| Compound | Symmetry | Method | Result |
|---|---|---|---|
| K8Sb2S | Immm | ML-r²SCAN+rVV10 | cohesive energy 2.19 eV atom⁻¹ |
| tetragonal CaHfNbGe₃Ir₄ | P4̄m2, No. 115 | ML-r2SCAN | Poisson's ratio (μ) 0.334 |
| Ni4Sn6BiRh2W | Amm2 | ML-r2SCAN | cohesive energy 4.39 eV atom⁻¹ |
| hexagonal Ra₂Mg₂P₂O | P6₃/mmc, No. 194 | ML-r²SCAN+rVV10 shifted to the HSE06 gap | direct absorption edge (α = 1 μm⁻¹) 2.23 eV |
| orthorhombic HfTi₂NiCo₂Pd₃ | Amm2, No. 38 | ML-r2SCAN | absorptive part of the interband relative permittivity at 2 eV 28.2 |
| orthorhombic CsSmCoSe₃ | Cmcm, No. 63 | ML-r²SCAN+rVV10 | vibrational free energy F_vib at T = 600 K -212 meV/atom |
| TiZnGaNi | P4 | ML-r2SCAN | density of states at the Fermi energy 0.488 per eV per atom |
| KPSe3NH3 | P21/c | ML-r2SCAN | vibrational free energy F_vib at T = 298 K 86 meV/atom |
| Y18Ni2Sn15As4 | Pm | ML-r2SCAN | plasma frequency along the direction where it is highest 2.97 eV |
| orthorhombic CaRu₂ | Imma, No. 74 | ML-r2SCAN | average phonon frequency ⟨ω⟩ 153 cm⁻¹ |
| tetragonal Ca₄As₂N | I4/mmm, No. 139 | ML-r²SCAN+rVV10 | 650 nm reflectance 8.9 % |
| monoclinic Tl₂N₂F | C2/m, No. 12 | ML-r2SCAN | net magnetization 0.000 Bohr magnetons per atom |